Learned estimates of DFT results for possibly hypothetical materials

With ML-HSE06 + spin-orbit coupling, we obtain for the interface of AlSb with GaAsP (P fraction 0.375), (001) orientation, at the in-plane lattice constant of GaSb (remark: this method failed a lab check) an electron barrier from the first layer into the second of -1.02 eV.
With ML-HSE06 + spin-orbit coupling, we obtain for the interface of GaAsSb (Sb fraction 0.8125) with In₀.₈₇₅Ga₀.₁₂₅As₀.₁₈₇₅P₀.₈₁₂₅, (001) orientation, at the in-plane lattice constant of InAs (remark: this method failed a lab check) an electron barrier from the first layer into the second of -0.30 eV.
With ML-HSE06 + spin-orbit coupling, we obtain for ZnSe0.5Te0.5/InAs0.375P0.625 on GaSb(110) (remark: this method failed a lab check) an electron barrier from the first layer into the second of -0.72 eV.
With ML-HSE06 + spin-orbit coupling, we obtain for the interface of InAlAs (In fraction 0.1875) with In₀.₂₅Ga₀.₇₅P₀.₁₂₅Sb₀.₈₇₅, (001) orientation, at the in-plane lattice constant of InP (remark: this method failed a lab check) an electron barrier from the first layer into the second of -0.04 eV.
Calculations on the interface of SiGe (Ge fraction 0.0625) with SiGe (Ge fraction 0.71875), (110) orientation, at the in-plane lattice constant of Si₀.₇₅Ge₀.₂₅ with ML-HSE06 + spin-orbit coupling (remark: this method failed a lab check) yield an electron barrier from the first layer into the second of 0.24 eV.
Calculations on In0.625Ga0.375As0.5625Sb0.4375/In0.5Ga0.5As0.5P0.5 on InP(001) with ML-HSE06 + spin-orbit coupling (remark: this method failed a lab check) yield an electron barrier from the first layer into the second of 0.08 eV.
With ML-HSE06 + spin-orbit coupling, we obtain for the interface of InGaP (In fraction 0.5) with AlSb, (110) orientation, at the in-plane lattice constant of GaAs₀.₅P₀.₅ (remark: this method failed a lab check) an electron barrier from the first layer into the second of -0.45 eV.
Calculations on the interface of GaPSb (Sb fraction 0.3125) with AlAsP (P fraction 0.4375), (001) orientation, at the in-plane lattice constant of GaAs with ML-HSE06 + spin-orbit coupling (remark: this method failed a lab check) yield an electron barrier from the first layer into the second of -0.45 eV.